# Neural-network predictions for real and hypothetical materials (not simulated directly)

At the ML model of the study of adsorption in HSE06+D4 (starting from r2SCAN+rVV10's structures) level, NbSCl3(011) surface in Immm shows a ΔE_H* (HSE06+D4) of 0.78 eV. According to an ML model of a dielectric-dependent hybrid with spin–orbit coupling, β-Al1.25In0.25Ga0.5O3/β-(AlxGa1−x)2O3 (x = 0.375) (substrate: β-AlGaO3(010)) (remark: this method failed a lab check) has a hole barrier from β-Al1.25In0.25Ga0.5O3 into β-Al0.75Ga1.25O3 of -0.15 eV.